# ML estimates for materials that may not exist (not first-principles results)

compound	method	remark	ΔEf [eV/atom]
glassy AlBNbSiOx (Al:B:Nb:Si = 35:33:25:7)	ML-r2SCAN+rVV10	a learned potential made the glass	-2.85
amorphous In57Ga43 oxide	ML-r2SCAN+rVV10	a learned potential made the glass	-1.87
glassy InYPOx (In:Y:P = 72:17:11)	ML-r2SCAN+rVV10	a learned potential made the glass	-2.26
amorphous N40W41Lu19 at 2.473 g/cm³	ML-r2SCAN+rVV10	a learned potential made the glass	-0.63
melt-quenched amorphous Zr–Lu–Al–La (59 at.% Zr, 21 at.% Lu, 12 at.% Al and 8 at.% La)	ML-r²SCAN	a learned potential made the glass	-0.01
glassy SiMgTiOx (Si:Mg:Ti = 45:38:17)	ML-r2SCAN+rVV10	a learned potential made the glass	-3.03
glassy Pb–Te–Se (42 at.% Pb, 35 at.% Te and 23 at.% Se)	ML-r2SCAN+rVV10	a learned potential made the glass	-0.28
glassy Si-Ba-O-N (cation ratio Si:Ba = 90:10, N/(N+O) = 0.34)	ML-r2SCAN+rVV10	a learned potential made the glass	-2.29
glassy Si-Ca-Hf-O-N (cation ratio Si:Ca:Hf = 44:32:24, N/(N+O) = 0.36)	ML-r2SCAN+rVV10	a learned potential made the glass	-2.58
glassy HfSiTaOx (Hf:Si:Ta = 53:30:17)	ML-r2SCAN+rVV10	a learned potential made the glass	-3.34
glassy HfSrCaOx (Hf:Sr:Ca = 77:12:11)	ML-r2SCAN+rVV10	a learned potential made the glass	-3.68
glassy SiLiPOx (Si:Li:P = 53:28:19)	ML-r2SCAN+rVV10	a learned potential made the glass	-2.76
amorphous Ge29Se40Te31	ML-r2SCAN+rVV10	a learned potential made the glass	-0.08
glassy MgNbOx (Mg:Nb = 56:44)	ML-r2SCAN+rVV10	a learned potential made the glass	-2.93
melt-quenched amorphous Fe–Co–P (59 at.% Fe, 26 at.% Co and 15 at.% P)	ML-r²SCAN	a learned potential made the glass	-0.07
glassy Al-Si-O-N (cation ratio Al:Si = 61:39, N/(N+O) = 0.07)	ML-r2SCAN+rVV10	a learned potential made the glass	-2.93